Learned estimates of DFT results for known or invented materials (not calculations):

ML-r2SCAN+rVV10 with HSE06 band edges run on F-43m ZnTe(110) on Cmc21 Si2N2O(110) finished: valence band step from Si2N2O to ZnTe = 1.75 eV
ML-r2SCAN+rVV10 with HSE06 band edges run on P-3m1 ZrSe2(0001)/I4/mmm Bi2O2Se(112) junction finished: valence band step from Bi2O2Se to ZrSe2 = -0.29 eV
ML-r2SCAN+rVV10 with HSE06 band edges run on Cccm SrGa2Te4(010)/Pnma BaGe2O5(100) junction finished: valence band step from BaGe2O5 to SrGa2Te4 = 3.47 eV
ML-r2SCAN+rVV10 with HSE06 band edges run on P4_2/mnm MgF2(100)/R-3m La2GeI2(0001) junction finished: valence band step from La2GeI2 to MgF2 = -6.14 eV
ML-r2SCAN+rVV10 with HSE06 band edges run on R3m InSe(0001)/Pn-3m Cu2O(111) junction finished: valence band step from Cu2O to InSe = -0.42 eV
ML-r2SCAN+rVV10 with HSE06 band edges run on F-43m BP(100) on P2/c ScTaO4(010) finished: valence band step from ScTaO4 to BP = 4.27 eV
ML-r2SCAN+rVV10 with HSE06 band edges run on P-3m1 SrZn2P2(10-11) on Pnma GdGaO3(100) (remark: 4f levels left out) finished: valence band step from GdGaO3 to SrZn2P2 = 3.81 eV
ML-r2SCAN+rVV10 with HSE06 band edges run on Pnma InSbS3(001)/Fm-3m BaO(100) junction finished: valence band step from BaO to InSbS3 = -1.41 eV
ML-r2SCAN+rVV10 with HSE06 band edges run on P4_2/mnm MgF2(101)/Cmc2_1 Mg2PN3(100) junction finished: valence band step from Mg2PN3 to MgF2 = -4.48 eV
ML-r2SCAN+rVV10 with HSE06 band edges run on P41212 TeO2(101) on P63/mmc WS2(0001), fit 2 finished: valence band step from WS2 to TeO2 = -1.53 eV
ML-r2SCAN+rVV10 with HSE06 band edges run on F-43m InAs(110) on P63/mmc MoSe2(0001) finished: valence band step from MoSe2 to InAs = 0.23 eV
ML-r2SCAN+rVV10 with HSE06 band edges run on Pmc2_1 AlInN2(010) [wurtzite (10-10)]/Ibam Na3AgO2(001) junction finished: valence band step from Na3AgO2 to AlInN2 = -0.08 eV
ML-r2SCAN+rVV10 with HSE06 band edges run on Fm-3m LiF(100)/F-43m CdTe(110) junction finished: valence band step from CdTe to LiF = -4.24 eV
ML-r2SCAN+rVV10 with HSE06 band edges run on Pm-3m KTaO3(110)/Fm-3m SrO(100) junction finished: valence band step from SrO to KTaO3 = -2.14 eV
ML-r2SCAN+rVV10 with HSE06 band edges run on Ibam SiSe2(110)/Immm RbO(011) junction, lattice match 2 finished: valence band step from RbO to SiSe2 = -1.77 eV
ML-r2SCAN+rVV10 with HSE06 band edges run on R-3m KNdS2(10-14)/P-3m1 HfSe2(0001) junction (remark: 4f levels left out) finished: valence band step from HfSe2 to KNdS2 = 0.19 eV
ML-r2SCAN+rVV10 with HSE06 band edges run on Fm-3m NaI(100)/C2/c LuNbO4(110) junction, lattice match 3 finished: valence band step from LuNbO4 to NaI = 1.33 eV
ML-r2SCAN+rVV10 with HSE06 band edges run on Ia-3 Mg3P2(110)/Fm-3m Rb2PtCl6(110) junction finished: valence band step from Rb2PtCl6 to Mg3P2 = 1.81 eV
ML-r2SCAN+rVV10 with HSE06 band edges run on Imma Ca3GeO(121)/Fm-3m NaI(110) junction finished: valence band step from NaI to Ca3GeO = 4.23 eV
ML-r2SCAN+rVV10 with HSE06 band edges run on Pnma La2TiO5(001)/Pbcn MgNb2O6(110) junction finished: valence band step from MgNb2O6 to La2TiO5 = 0.56 eV
ML-r2SCAN+rVV10 with HSE06 band edges run on Fm-3m PbSe(110) on R-3m B(01-12), fit 2 finished: valence band step from B to PbSe = -0.13 eV
ML-r2SCAN+rVV10 with HSE06 band edges run on Pmn2_1 Ag3PS4(100)/P3_121 BeF2(10-11) junction finished: valence band step from BeF2 to Ag3PS4 = 5.75 eV
ML-r2SCAN+rVV10 with HSE06 band edges run on Fddd RuGa2(111)/Fd-3m Ge(110) junction finished: valence band step from Ge to RuGa2 = 0.27 eV
ML-r2SCAN+rVV10 with HSE06 band edges run on P-3m1 MgCl2(0001)/P6_3/mmc Li3As(10-11) junction finished: valence band step from Li3As to MgCl2 = -5.93 eV
ML-r2SCAN+rVV10 with HSE06 band edges run on Imma BaPbO3(110)/P-3m1 CaZn2As2(10-11) junction finished: valence band step from CaZn2As2 to BaPbO3 = -1.55 eV
ML-r2SCAN+rVV10 with HSE06 band edges run on Pbcn CaNb2O6(010) on Fm-3m K2SnCl6(111) finished: valence band step from K2SnCl6 to CaNb2O6 = 0.14 eV
ML-r2SCAN+rVV10 with HSE06 band edges run on P-42_1m BaS3(101)/R-3m MgB9N(10-11) junction finished: valence band step from MgB9N to BaS3 = -0.48 eV
ML-r2SCAN+rVV10 with HSE06 band edges run on P-3m1 La2O3(0001)/Ia-3 Sc2O3(100) junction finished: valence band step from Sc2O3 to La2O3 = 0.51 eV
ML-r2SCAN+rVV10 with HSE06 band edges run on I4/mmm Cs2HgO2(001) on P4mm BaTiO3(110) finished: valence band step from BaTiO3 to Cs2HgO2 = 2.01 eV
ML-r2SCAN+rVV10 with HSE06 band edges run on R3m InSe(0001)/Pnnm InS(010) junction finished: valence band step from InS to InSe = 1.12 eV
ML-r2SCAN+rVV10 with HSE06 band edges run on I4/mmm La2O2Te(101)/I-42d AgAlTe2(101) junction finished: valence band step from AgAlTe2 to La2O2Te = 0.63 eV
ML-r2SCAN+rVV10 with HSE06 band edges run on Cmcm NaAlF4(010)/Fm-3m KCl(100) junction finished: valence band step from KCl to NaAlF4 = -2.55 eV